Formula & Space group & Functional & Rigidity modulus [GPa] \\
\hline
monoclinic C10H12Nd2O16 & P2_1/c & ML-r2SCAN+rVV10 & 18.7 \\